BeGaAsSe (#156) / ML-r2SCAN+rVV10 (remark: without LO-TO splitting) / top optical phonon: 546 cm-1
Ba₂TiSn₂O₈ (#12) / ML-r2SCAN+U (remark: without LO-TO splitting) / top optical phonon: 657 cm-1
YInS3 (Ama2) / ML-r2SCAN+rVV10 (remark: without LO-TO splitting) / top optical phonon: 352 cm-1
Cu₃CrS₄F (#215) / ML-r2SCAN meta-GGA (remark: without LO-TO splitting) / top optical phonon: 484 cm-1